Approximate values from a learned model for materials that may not exist (not calculations)

HgGeF<sub>6</sub> in P-1 / ML-r²SCAN / valence-band separation E<sub>v1</sub> − E<sub>v2</sub> 0.088 eV
C<sub>2</sub>H<sub>8</sub>AuBrN<sub>4</sub>S<sub>2</sub> in C2/c / ML-r²SCAN+rVV10 / valence-band separation E<sub>v1</sub> − E<sub>v2</sub> 0.035 eV
LiAgPbBr4 in Imma / ML-r²SCAN+rVV10 / valence-band separation E<sub>v1</sub> − E<sub>v2</sub> 0.046 eV
BaLiInSe3 in P21/m / ML-r²SCAN+rVV10 / valence-band separation E<sub>v1</sub> − E<sub>v2</sub> 0.056 eV